ML estimates for known or invented materials (not first-principles results):

We ran ML-r²SCAN on La7YIn9Au (R-3m) and found that its bulk modulus K is 54 GPa.
We ran ML-r2SCAN+rVV10 on Tl8NpPuSe4S4 (P1, no. 1) and found that its bulk modulus K is 26 GPa.
When P-3m1 Ge2Sb2Te5(0001) on I4/mmm Tb2O2Te(101) is calculated with ML-r2SCAN+rVV10 (remark: this method failed a lab check), the interface separation energy is 0.5 J m⁻².
We ran ML-r²SCAN on the (311) surface of Al3Li11Sr2P8 (Fd-3m, no. 227) (from the bulk band edges) and found that its ionization potential is 3.8 eV.
When Ir2BaO5 (Imma, no. 74) is calculated with ML-r²SCAN, the ωp is 2.2 eV.
When amorphous Ta0.66Ti0.34O2.33 is calculated with ML-r2SCAN+rVV10 (remark: a learned potential made the glass), the mass per unit volume is 6.6 g/cm³.
We ran ML-r2SCAN with hybrid band edges on a-Ga0.5Si0.5O1.5N0.17 on an In2AsP substrate (remark: a learned potential made the glass; this method failed a lab check) and found that its conduction-band offset ΔEc (Ga0.5Si0.5O1.5N0.17 relative to In2AsP) is 2.5 eV.
When a neutral Ca vacancy in CaIrS3 (Cmcm) (Ca-rich) is calculated with ML-r²SCAN, the formation energy E_f is 5.5 eV.
When the (001) surface of Na2Se2O7 (P-1, no. 2) is calculated with ML-r²SCAN, the surface formation energy is 0.2 J m⁻².
We ran ML-r²SCAN on the (001) surface of ScBe3 (Fmmm) and found that its ΔE_ads(CO) at the r²SCAN level is -3.0 eV.
When ThCeCa2N4 (P-1, no. 2) is calculated with ML-r²SCAN, the electron effective mass is 8 m0.
When GaScSeS2 (Cc, no. 9) is calculated with ML-HSE, the ΔEf is -1.4 eV atom⁻¹.